Estimates, from a fitted model

For each compound: ML-estimated c-axis length [Å]; ML-estimated volume per atom [Å³]
Li₂MnInF₇ (P3₁21, trigonal) | 9.5 12.24
ordered CeGe₀.₅SiSn₀.₅ (P6₃/mmc, hexagonal) | 11.8 23.1
Cs₃Zr₇CI₂₀ (R3̄c, rhombohedral) | 16.3 37.6
Dy₇MgCo₄Si₁₂ (P4/m, tetragonal) | 4.61 17.55
Bi₂Te₁.₈₄₇₇O₁.₁₃₆₃Br₀.₀₀₄₈N₀.₀₀₀₂ (R3̄m, rhombohedral) | 25.1 26.7
YRu₃Sn₂ (P6₃/m, hexagonal) | 5.00 18.46
DyBiSSeO (P4/nmm) | 14.1 21.7
Ta₂AlCo (P6₃/mmc, hexagonal) | 5.8 15.39
YFe₁.₅Rh₀.₅Co₂ (I4/mmm, tetragonal) | 10.0 14.95
CaNaP (P-62m) | 4.60 23.2
Rb₈Nb₆O₁₉ (I4/m, tetragonal) | 9.5 18.92
Te₀.₀₂C₀.₉₈ (P6₃/mmc, hexagonal) | 8.4 9.02
Rb₄Au₆O₅ (P6̄2c, hexagonal) | 7.2 23.0
SrCo₃(CO₃)₄ (R32, rhombohedral) | 12.7 10.45
BaYb₄Fe₂Ni₄ (P4/ncc, tetragonal) | 9.0 20.9
ordered AgIn₀.₅Al₀.₅Se₂ (I4̄, tetragonal) | 11.4 25.6
Zn₀.₆₈Mn₂.₃₂O₄ (I4₁/amd, tetragonal) | 10.2 10.70
Nd2Hf2S2O5 (I4/mmm) | 17.3 16.61
K₅Mg₄Sn₅H₄S₁₇N (I4̄m2, tetragonal) | 10.1 24.7
BaSrCo3.8Ni0.2O8 (P-31m) | 8.2 13.23
La3GaNiTe7 (P63) | 6.4 30.5
Ti0.65W0.35B2 (P6/mmm) | 3.52 8.39
LaRh₂Si₂ (P4/nmm, tetragonal) | 9.8 17.39
LaFeAs₀.₄P₀.₆O (P4/nmm, tetragonal) | 9.1 17.07
TbPtF (P-62m) | 6.1 16.87